Formula; Space group; Functional; Electronic permittivity
Cu3Ta7O19; #11; ML-HSE06, on the structure from r²SCAN+U; 5.0